A fitted model's guesses for possibly hypothetical materials (not first-principles results).

According to ML-r²SCAN, Y$_2$CrN$_4$ (space group #7) has a mean atomic volume of 13.4 Å³ per atom.

At the ML-r²SCAN level, HfNiO$_2$ (space group #166) shows a mean atomic volume of 12.3 Å³ per atom.

According to ML-HSEsol, LiSrICl$_4$ (space group #74) has a mean atomic volume of 30.0 Å³ per atom.

According to ML-r²SCAN, BaCaSi (space group #1) has a mean atomic volume of 35.0 Å³ per atom.

At the ML-r²SCAN level, LaTmO2S (space group P3m1) shows a mean atomic volume of 17.7 Å³ per atom.

According to ML-r²SCAN, CuSc2Ti8N8 (space group C2) has a mean atomic volume of 10.9 Å³ per atom.

According to ML-r2SCAN+rVV10, Co$_5$Te$_8$ (space group #12) has a mean atomic volume of 21.8 Å³ per atom.

According to ML-HSE, NaRh$_3$O$_4$ (space group #223) has a mean atomic volume of 10.8 Å³ per atom.

According to ML-r²SCAN, ScZr3Zn4 (space group P4/mmm) has a mean atomic volume of 18.4 Å³ per atom.

According to ML-r²SCAN, Ti5VIr2 (space group P-4m2) has a mean atomic volume of 15.4 Å³ per atom.

According to ML-HSEsol, AgScSe$_2$ (space group #122) has a mean atomic volume of 27.2 Å³ per atom.

According to ML-r²SCAN, Sc$_6$PS$_3$ (space group #11) has a mean atomic volume of 19.2 Å³ per atom.

At the ML-HSE06+D3 level, CsCuZn$_2$In$_2$Te$_6$ (space group #20) shows a mean atomic volume of 31.5 Å³ per atom.

At the ML-r2SCAN+rVV10 level, K$_6$YZr$_4$Se$_{10}$ (space group #2) shows a mean atomic volume of 26.6 Å³ per atom.

According to ML-r²SCAN, TmIr$_4$ (space group #74) has a mean atomic volume of 16.2 Å³ per atom.

According to ML-r2SCAN+rVV10, Ac$_2$SeBr$_2$ (space group #166) has a mean atomic volume of 35.2 Å³ per atom.